# Properties predicted by machine learning (not first-principles results)

The (011) surface of Ba2PtP3 (space group P21/c) was studied in ML-DFT (r2SCAN), where its adsorption energy of CO calculated with the r²SCAN functional equals -1.10 eV.

amorphous Co75Hf19W6 was studied in ML-DFT (r2SCAN) (remark: a learned potential made the glass), where its density equals 11.42 g/cc.

Within ML-r2SCAN+rVV10, Al₄As₃Cd₈S₈Sb (space group Imm2, no. 44) is found to have an enthalpy of formation of -0.72 eV per atom.

Within ML-PBEsol + SOC, As₇SSc₈SeY (space group I4mm, no. 107) is found to have an electron-phonon resistivity at 300 K of 19.6 μΩ·cm.

the cubic NaCl(100)/cubic Ag₂MoO₄(111) interface was studied in ML-r2SCAN+rVV10 (remark: this method failed a lab check), where its work of interfacial separation equals 0.59 J/m^2.

Within ML-DFT (r2SCAN), GeNb₂V₃ (space group P6₃/mmc, no. 194) is found to have a shear modulus μ of 66 GPa.

Within ML-r2SCAN with HSE06 band edges, the Li_Zn defect in BCl₂KO₃Zn₂ (space group R32, no. 155) (remark: further charges may be stable) is found to have an E(0/-) - E_VBM of 1.77 eV.

Within ML-HSE06 + SOC, Ge/In0.375Al0.5625Ga0.0625P on GaAs(001) (remark: this method failed a lab check) is found to have a ΔEc (In₀.₃₇₅Al₀.₅₆₂₅Ga₀.₀₆₂₅P relative to Ge) of 0.02 eV.